Estimated by a model fitted to DFT

| formula | method | remark | work of separation [J/m²] |
|---|---|---|---|
| LiNbO2(0001)/KAlF4(102) stack | estimated r²SCAN+rVV10 | - | 0.66 |
| TiPtGe(110)/tetragonal ZrO2(100) stack | estimated r²SCAN+rVV10 | - | 1.97 |
| CoCr2O4(111)/K3Sb(0001) stack | estimated r²SCAN+rVV10 | - | 1.52 |
| Pt(111)/SrF2(111) stack | estimated r²SCAN+rVV10 | this method failed a lab check: work of separation | 0.63 |
| Sc(0001) on Nb2C(01−11) (anti-CdI2 structure) | estimated r²SCAN+rVV10 | this method has passed no lab check, and failed one on pairs that react | 3.49 |
| Cr3Si(111)/BaTiSi3O9(0001) stack | estimated r²SCAN+rVV10 | this method failed a lab check: work of separation | 1.93 |
| Fd-3m MgSc2S4(110) on I41/amd TiO2(101) | estimated r²SCAN+rVV10 | - | 0.8 |
| Pm-3m ScPd3(111) on Amm2 BaTiO3(100) | estimated r²SCAN+rVV10 | this method failed a lab check: work of separation | 1.8 |
| P42/mnm CrO2(110) on P6/mmm TaB2(10-11) | estimated r²SCAN+rVV10 | - | 1.89 |
| hexagonal Co(10-10)/Nb(100) stack | estimated r²SCAN+rVV10 | - | 4.21 |
| NbPd3(112)/CoPt(100) stack | estimated r²SCAN+rVV10 | - | 4 |
| Pm-3m ErMg(100) on Pnma YF3(010) | estimated r²SCAN+rVV10 | this method failed a lab check: work of separation | 0.97 |
| Fe(110)/FeSi-type RhSi(110) | estimated r²SCAN+rVV10 | this method has passed no lab check, and failed one on pairs that react | 3.65 |
| Ru(0001)/NaLuS2(0001) stack | estimated r²SCAN+rVV10 | this method failed a lab check: work of separation | 0.64 |
| MgH2(101)/ScTaO4(010) stack | estimated r²SCAN+rVV10 | - | 1.17 |
| Fm-3m TiC(100) on R-3m KPrS2(10-14) | estimated r²SCAN+rVV10 | this method failed a lab check: work of separation | 0.7 |
| ScSb(100)/Ir2P(100) stack | estimated r²SCAN+rVV10 | - | 3.28 |
| ThNi2(10-10)/CaCrO4(100) stack | estimated r²SCAN+rVV10 | this method failed a lab check: work of separation | 2.66 |
| Co(0001)/C40-type TaSi2(0001) | estimated r²SCAN+rVV10 | this method has passed no lab check, and failed one on pairs that react | 4.45 |
| Co2MnSi(111)/TmTl(111) stack | estimated r²SCAN+rVV10 | - | 3.25 |
| Pa(110)/SrCaGe(001) stack | estimated r²SCAN+rVV10 | this method failed a lab check: work of separation | 1.72 |
| Al(110)/MoN(11-20) stack | estimated r²SCAN+rVV10 | - | 3.3 |
| Fm-3m HfN(100) on P63/mmc Co(0001) | estimated r²SCAN+rVV10 | - | 3.3 |
| Mg(0001)/δ-MoN-type MoN(0001) | estimated r²SCAN+rVV10 | this method has passed no lab check, and failed one on pairs that react | 3.05 |